Output of a DFT surrogate for real and hypothetical materials (not first-principles results):

Task: estimate the ML-r2SCAN+U and HSE06 result for Ca2FeOsO6 (P21/m).
Answer: total (electronic + ionic) dielectric constant 28.7